Approximate values from a learned model for real and hypothetical materials (not first-principles results):

Sn(TeO3)2 [Pa-3] by ML-r2SCAN -> electronic permittivity by r2SCAN 3.59
orthorhombic LaV3O9 [C222_1], neutral Va_{O} defect, O-rich by ML-r2SCAN -> formation energy 3.71 eV
triclinic BaSc2F12 [P1] by ML-r2SCAN+rVV10 -> estimated band gap 2.18 eV
Ta0.9Ca0.1O2.35 glass by ML-r2SCAN+rVV10 (remark: a learned potential made the glass) -> density 7.27 g/cm³